Machine-learning estimates, not calculations

Q: What does surrogate r2SCAN+rVV10 give for I4/m Zr5Te4(100) on Pm-3m TiIr3(110)?
A: The work of separation W<sub>sep</sub> is 3.69 J/m^2.

Q: What does surrogate r2SCAN+rVV10 give for a film of PdCu<sub>3</sub>(100) [Pm-3m] on lead metaantimonate (10-12) [P-31m] (remark: this method failed a lab check: work of separation)?
A: The work of separation W<sub>sep</sub> is 1.81 J/m^2.

Task: estimate the surrogate r2SCAN+rVV10 result for P4/nmm CaHCl(001) on Pbca PdSe2(001).
Answer: work of separation W<sub>sep</sub> 0.22 J/m^2

Task: estimate the surrogate r2SCAN+rVV10 result for a film of indium antimonide (100) [F-43m] on InGaSb<sub>2</sub>(100) [P-4m2] [zincblende (110)].
Answer: work of separation W<sub>sep</sub> 0.94 J/m^2